Estimated by a model fitted to DFT

crystal	symmetry	system	theory	remark	result
monoclinic zirconium oxide	P21/c	O(i)-P(Zr) pair	estimated DFT-HSE06	shallow levels aren't counted	(+/-) transition level above the valence band 2.1 eV
4H-carborundum	-	V(Si)-Sc(C) pair	ML-predicted DFT-HSE06	shallow levels aren't counted	(2+/+) double donor level above the valence band 0.16 eV
corundum (aluminium oxide)	-	S(O)-Fe(Al) pair	ML-DFT-HSE06	shallow levels aren't counted	(+/0) donor level above the valence band 2.02 eV
molybdenite (molybdenum(IV) sulfide)	P63/mmc	V(S)-Ge(Mo) pair	ML-estimated DFT-HSE06	shallow levels aren't counted	(0/-) acceptor level above the valence band 0.14 eV
wurtzite aluminium nitride	P63mc	Mn(Al)-As(N) pair	ML-estimated DFT-HSE06	shallow levels aren't counted	(2+/+) double donor level above the valence band 1.19 eV
quartz (silicon(IV) oxide)	P3221	O(i)-K(i) pair	ML-predicted DFT-HSE06	shallow levels aren't counted	(+/0) donor level above the valence band 2.78 eV
zincblende boron monoarsenide	-	S(As)-S(As) pair	ML-predicted DFT-HSE06	shallow levels aren't counted	(2+/0) transition level above the valence band 1.08 eV
wurtzite GaN	P63mc	interstitial Be next to interstitial Li	ML-DFT-HSE06	shallow levels aren't counted	(3+/+) transition level above the valence band 2.88 eV
cubic Sc2O3	Ia-3	Be on Sc's site next to interstitial H	ML-DFT-HSE06	shallow levels aren't counted	(2+/+) double donor level above the valence band 0.58 eV
wurtzite zinc monoxide	-	complex formed by a vanadium interstitial defect and In substituting for Zn	ML-predicted DFT-HSE06	shallow levels aren't counted	(3+/2+) triple donor level above the valence band 1.38 eV
bixbyite indium sesquioxide	Ia-3	N(i)-I(O) pair	ML-predicted DFT-HSE06	shallow levels aren't counted	(3+/2+) triple donor level above the valence band 0.7 eV
MgO	Fm-3m	Ge on Mg's site next to a vacancy of O	estimated DFT-HSE06	shallow levels aren't counted	(0/2-) transition level above the valence band 5.66 eV
zincblende boron nitride	-	Mn(i)-P(B) pair	ML-DFT-HSE06	shallow levels aren't counted	(0/-) acceptor level above the valence band 4.75 eV
diamond cubic Si	Fd-3m	Ag on Si's site next to Br on Si's site	ML-predicted DFT-HSE06	shallow levels aren't counted	(2+/+) double donor level above the valence band 0.2 eV
bromellite (beryllium monoxide)	-	Li(i)-B(Be) pair	surrogate DFT-HSE06	shallow levels aren't counted	(2+/0) transition level above the valence band 6.04 eV
beta-trisilicon tetranitride	-	Ti(Si)-Te(N) pair	surrogate DFT-HSE06	shallow levels aren't counted	(3+/2+) triple donor level above the valence band 0.18 eV
zircon-type hafnium(IV) silicate	-	La(Hf)-B(Hf) pair	ML-predicted DFT-HSE06	shallow levels aren't counted	(+/0) donor level above the valence band 0.41 eV
cubic Y2O3	Ia-3	S on O's site next to S on O's site	ML-DFT-HSE06	shallow levels aren't counted	(2+/0) transition level above the valence band 2.34 eV
beta-gallia	C2/m	N(O)-I(O) pair	surrogate DFT-HSE06	shallow levels aren't counted	(4+/3+) transition level above the valence band 0.46 eV
zincblende cadmium(II) telluride	-	Zr(Cd)-Ca(Cd) pair	surrogate DFT-HSE06	shallow levels aren't counted	(2+/0) transition level above the valence band 1.44 eV
zincblende indium monophosphide	-	N(i)-V(P) pair	ML-estimated DFT-HSE06	shallow levels aren't counted	(+/0) donor level above the valence band 0.49 eV
α-quartz germanium oxide	P3121	Zn(Ge)-Mg(Ge) pair	ML-estimated DFT-HSE06	shallow levels aren't counted	(-/2-) double acceptor level above the valence band 2.91 eV
monoclinic hafnium dioxide	P21/c	Cr(i)-V(Hf) pair	estimated DFT-HSE06	shallow levels aren't counted	(3+/2+) triple donor level above the valence band 0.41 eV
rhombohedral LaAlO3	R-3c	Br on O's site next to Re on La's site	ML-DFT-HSE06	shallow levels aren't counted	(+/0) donor level above the valence band 4.09 eV
rutile TiO2	P42/mnm	interstitial C next to interstitial Cu	ML-estimated DFT-HSE06	shallow levels aren't counted	(2+/+) double donor level above the valence band 2.48 eV
ZB gallium monoarsenide	-	Si(Ga)-K(Ga) pair	ML-predicted DFT-HSE06	shallow levels aren't counted	(0/-) acceptor level above the valence band 0.35 eV